In place of calculations or measurements, all entries below give a machine-learned model's estimate of what the named method would yield. Some random noise has been added.

Checked the surrogate HSE06 binding energy (positive if they attract) (between neutral defects) for W on Sn's site next to interstitial Au in rutile SnO2 (P42/mnm) and got 0.3 eV.
The short answer is that the surrogate HSE06 pairing energy (neutral defects, energy released on pairing) for Sb on O's site next to Se on O's site in β-Ga2O3 (C2/m) is about -0.68 eV.
System: a vacancy of Te next to Br on Te's site in ZnTe (F-43m); functional: surrogate HSE06; association energy (energy cost of separating the pair) for neutral defects: 0.9 eV.
For a manganese–iron defect pair (Mnᵢ–Fe_C) in cubic diamond (C), we find the surrogate HSE06 pair binding energy (neutral pair from neutral constituents, positive if bound) to be 4.8 eV.
For a bismuth–iron defect pair (Bi_O–Feᵢ) in cassiterite (SnO₂), the Eb for neutral defects (positive if bound) at the surrogate HSE06 level of theory is about 0.14 eV.
Using surrogate HSE06, we find that the binding energy (positive if they attract) (between neutral defects) for an oxygen–platinum defect pair (O_P–Pt_i) in InP is 0.4 eV.
We consider the arsenic-palladium pair (As_Sc–Pd_Sc) in cubic scandium oxide (#206), for which the surrogate HSE06 complex binding energy (positive = bound) for neutral defects is about 0.53 eV.
With surrogate HSE06, the binding energy (positive if they attract) (between neutral defects) for the N–P complex (N_S–P_S) in zincblende zinc monosulfide is 0.82 eV.
In the surrogate HSE06 description of a pair made of H at an interstitial site and Ta at an interstitial site (H_i–Ta_i) in cuprite dicopper oxide, the binding energy of the complex (neutral pair from neutral constituents, energy cost of separating the pair) is 1.4 eV.
For the E$_{bind}$ for neutral pair from neutral constituents (> 0 is attractive) of the Sr–B complex (Sr$_\text{Si}$–B$_\text{i}$) in hafnon (hafnium orthosilicate), surrogate HSE06 yields 9.1 eV.
System: Nb on Hf's site next to S on O's site in monoclinic HfO2 (P21/c); functional: surrogate HSE06; binding energy (positive if they attract) (between neutral defects): 0.05 eV.
In the case of the complex formed by vanadium incorporated on the Ga sublattice and H incorporated on the Sb sublattice in GaSb, the Eb (isolated defects minus complex) for neutral pair from neutral constituents from surrogate HSE06 is about 1.92 eV.
In the surrogate HSE06 description of Fe on Sr's site next to vanadium on Ti's site in tetragonal SrTiO3 (I4/mcm), the binding energy of the complex for neutral pair from neutral constituents (> 0 is attractive) is 0.7 eV.
In this work, the Eb (positive means attraction) for neutral defects for a defect pair of B at an interstitial site and S at the F position in fluorite CaF2 at the surrogate HSE06 level is about 7.54 eV.
In this work, the association energy for neutral defects (isolated defects minus complex) for V_Zr–Ge_Zr in monoclinic ZrO2 (P21/c) at the surrogate HSE06 level is 0.1 eV.
Modelling a copper-on-silicon substitution complexed with a vanadium-on-zirconium substitution in zirconium silicate (I4<sub>1</sub>/amd) with surrogate HSE06, one finds that the E<sub>b</sub> (neutral pair from neutral constituents, positive = bound) is 4.99 eV.
